- HgZn4Se5 (space group I-4m2, tetragonal), migration of the Zn vacancy, ion charge: 2, path: the easiest: ML-r2SCAN on a learned potential's paths diffusion barrier 1.23 eV
- ZnGeP2 (zinc germanium phosphide) (space group I-42d, tetragonal), migration of the Zn vacancy, ion charge: 2, path: the easiest: ML-HSE06 on a learned potential's paths diffusion barrier 1.51 eV
- Sc2O(CN2)2 (space group C2/c, monoclinic), migration of the O vacancy, ion charge: -2, path: the easiest: ML-HSE06 on a learned potential's paths diffusion barrier 1.51 eV
- YbGa2 (space group P63/mmc, hexagonal), Ga diffusing interstitially, path: the easiest: ML-r2SCAN on a learned potential's paths diffusion barrier 0.27 eV
- ZrRhBe (space group Pnma, orthorhombic), Be diffusing interstitially, path: the easiest: ML-r2SCAN on a learned potential's paths diffusion barrier 0.60 eV
- MgTa2O6 (space group Pbcn), O migration by the vacancy mechanism, charge: -2, path: the easiest: ML-r2SCAN on a learned potential's paths diffusion barrier 1.17 eV
- Ga2Hf2O7 (space group Fd-3m), O migration by the vacancy mechanism, charge: -2, path: the easiest: ML-HSE06 on a learned potential's paths diffusion barrier 0.58 eV
- CuAl4As3TeSe (space group Imm2, orthorhombic), migration of the As vacancy, ion charge: 2, path: the easiest: ML-HSE06 on a learned potential's paths diffusion barrier 1.63 eV
- GeS2 (germanium disulfide) (space group I41/acd, tetragonal), migration of the Ge vacancy, ion charge: 2, path: the easiest: ML-HSE06 on a learned potential's paths diffusion barrier 1.01 eV
- SrNb6Ge4O24 (space group P212121, orthorhombic), migration of the Sr vacancy, ion charge: 2, path: the easiest: ML-HSE06 on a learned potential's paths diffusion barrier 2.36 eV
- SmYGe2 (space group P21/m), Ge migration by the vacancy mechanism, path: the easiest: ML-r2SCAN on a learned potential's paths diffusion barrier 0.74 eV
- Sr3Mg4BeS14 (space group I-4m2, tetragonal), Mg diffusing interstitially, ion charge: 2, path: the easiest: ML-r2SCAN on a learned potential's paths diffusion barrier 0.57 eV